ML-r2SCANh predicts that MgWO4 (Pbcn) (remark: without LO-TO splitting) has an ω_max(Γ) of 944 1/cm. ML-r²SCAN predicts that BeSiSe3 (P6322) (remark: without LO-TO splitting) has an ω_max(Γ) of 555 1/cm. ML-r²SCAN predicts that Mg3AlIn3Se9 (Cmc21) (remark: without LO-TO splitting) has an ω_max(Γ) of 383 1/cm. ML-r2SCANh predicts that NaCaTiNO6 (P-1) (remark: without LO-TO splitting) has an ω_max(Γ) of 1240 1/cm. ML-r2SCANh gives MgAlB6 (Cmce) (remark: without LO-TO splitting) an ω_max(Γ) of 1030 1/cm. ML-r²SCAN gives Ca3In2N4 (C2/c) (remark: without LO-TO splitting) an ω_max(Γ) of 599 1/cm. ML-r²SCAN gives LaAg2GaS4 (I222) (remark: without LO-TO splitting) an ω_max(Γ) of 346 1/cm. ML-r²SCAN gives FrSr3F4 (Pna21) (remark: without LO-TO splitting) an ω_max(Γ) of 311 1/cm. ML-r²SCAN predicts that Sr3Er4O9 (R32) (remark: without LO-TO splitting) has an ω_max(Γ) of 667 1/cm. ML-r2SCAN+U+rVV10 predicts that Cs2PuMnCl6 (Fm-3m) (remark: without LO-TO splitting) has an ω_max(Γ) of 267 1/cm. ML-r2SCAN+rVV10 gives LiY(BF4)4 (P-42m) (remark: without LO-TO splitting) an ω_max(Γ) of 1213 1/cm. ML-r2SCAN+U predicts that Li2MnSiO4 (Pc) (remark: without LO-TO splitting) has an ω_max(Γ) of 921 1/cm. ML-r²SCAN gives NaMgBO3 (P213) (remark: without LO-TO splitting) an ω_max(Γ) of 1362 1/cm. ML-r²SCAN predicts that C2H5K2NO5S2 (C2/c) (remark: without LO-TO splitting) has an ω_max(Γ) of 3335 1/cm. ML-r²SCAN gives K2RhAgH6 (C2/m) (remark: without LO-TO splitting) an ω_max(Γ) of 2029 1/cm. ML-r²SCAN predicts that Co2Cu3 (R-3m) (remark: without LO-TO splitting) has an ω_max(Γ) of 277 1/cm.